Surrogate-model predictions for real and hypothetical materials (not first-principles results):

We ran ML-r2SCAN on the (110) surface of Sm3BSb in Pm-3m and found that its surface energy is 0.97 J/m².
When the (112) surface of LaYTc2O10 in P-4m2 (from the bulk band edges) is calculated with ML-HSE06, the ionization potential is 8.48 eV.
When pyrite-type RhS₂ is calculated with ML-r2SCAN, the shear modulus is 68 GPa.
When CuAg2SbRh2S7 in I-4 is calculated with ML-r2SCAN, the electronic permittivity by r2SCAN is 14.2.
We ran an ML model of a dielectric-dependent hybrid + spin-orbit coupling on the interface of BaTiO₃ with Na₀.₅Ag₀.₅Nb₀.₂₅Sb₀.₇₅O₃, strained to KNbO₃ (001) (remark: this method failed a lab check) and found that its hole barrier from the first layer into the second is -0.02 eV.
When the (11-3) surface of Ca8La4Be5Si10 in C2/m is calculated with ML-r2SCAN+rVV10, the surface energy is 1.18 J/m².
When VO2F in Cc is calculated with ML-r2SCAN, the electronic permittivity by r2SCAN is 4.84.
When melt-quenched amorphous strontium scandium hafnium zirconium oxide (Sc/(Sr+Sc+Hf+Zr) = 0.21, Hf/(Sr+Sc+Hf+Zr) = 0.17, Zr/(Sr+Sc+Hf+Zr) = 0.16) is calculated with ML-r2SCAN+rVV10 (remark: a learned potential made the glass), the Young's modulus is 88 GPa.
When a neutral As vacancy defect (Vac_As) in monoclinic potassium gallium arsenide K₂GaAs₂ in No. 14 (arsenic-rich environment) is calculated with ML-r2SCAN+rVV10, the formation energy is 2.00 eV.
We ran ML-r2SCAN on orthorhombic terbium nickel germanide TbNiGe in No. 62 and found that its plasma frequency is 3.41 eV.
We ran ML-HSE06 + spin-orbit coupling on the interface of In₀.₅Ga₀.₅As₀.₉₃₇₅Sb₀.₀₆₂₅ with In₀.₃₁₂₅Ga₀.₆₈₇₅As₀.₉₃₇₅Sb₀.₀₆₂₅, strained to GaAs (001) (remark: this method failed a lab check) and found that its hole barrier from the first layer into the second is 0.05 eV.
When Ga(010) on a NaF(110) substrate is calculated with ML-r2SCAN+rVV10 (remark: this method failed a lab check), the work of separation is 0.50 J/m².
We ran ML-r2SCAN on tin dissolved at low concentration in cubic Al in No. 225 and found that its heat of solution from its element is 1.14 eV.
We ran ML-r2SCAN on the WNi₄/diamond(111) contact and found that its interface energy is 3.32 J/m².
When the (101) tetragonal ordered K₂Te₀.₅Se₀.₅ surface in No. 123 is calculated with ML-r2SCAN, the ionization potential is 3.51 eV.
We ran ML-r2SCAN on H2SiCO in Cm and found that its electronic permittivity is 2.79.
We ran ML-r2SCAN+rVV10 on a neutral Cd vacancy defect (Vac_Cd) in cubic cadmium barium telluride Cd₇BaTe₈ in No. 216 (cadmium-rich environment) and found that its formation energy is 2.59 eV.
We ran ML-r2SCAN+rVV10 on the (001) tetragonal magnesium silver antimonide Mg₅Ag₂Sb₄ surface in No. 121 and found that its surface energy is 0.59 J/m².
We ran ML-r2SCAN+rVV10 on the (201) tetragonal strontium rhodium tin arsenide SrRh₂SnAs surface in No. 129 and found that its surface energy is 1.18 J/m².
We ran ML-HSE06 on orthorhombic barium calcium cadmium telluride BaCaCdTe₃ in No. 63 and found that its estimated band gap is 2.11 eV.
When the (112̄0) hexagonal Zn₂InY₆Ni₃Sb₆ surface in No. 189 is calculated with ML-r2SCAN, the adsorption energy of S by r2SCAN is -2.67 eV.
We ran ML-r2SCAN with HSE06 band edges on the TiNi/β-Ga₂O₃(100) contact (remark: this method failed a lab check) and found that its electron barrier is 0.07 eV.
We ran ML-HSE06 + spin-orbit coupling on the interface of GaAs₀.₇₅P₀.₀₆₂₅Sb₀.₁₈₇₅ with AlAs, strained to AlAs (001) (remark: this method failed a lab check) and found that its electron barrier from the first layer into the second is 0.07 eV.
We ran ML-r2SCAN on melt-quenched amorphous As-Se-Ge (32 at.% Se and 31 at.% Ge, balance As) (remark: a learned potential made the glass) and found that its static dielectric constant is 15.4.